| formula | space group | case | method | result |
|---|---|---|---|---|
| Al3La2Rb3Te6Se3 | P-1, no. 2 | - | ML-DFT (r2SCAN) | mass per unit volume 4.4 g/cc |
| BaAl2Se2Te2 | Cccm | at 300 K | ML-DFT (r2SCAN) | percentage share of four-phonon interactions in the scattering of heat-conducting phonons 9 |
| PbCuCO3F2 | Pbcm, no. 57 | - | ML-DFT (r2SCAN) | bulk modulus divided by modulus of rigidity 2.5 |
| C32H28Br2N8O2 | P-1, no. 2 | - | ML-r2SCAN + SOC | spin-splitting coefficient α for conduction electrons 0.000 eV Å |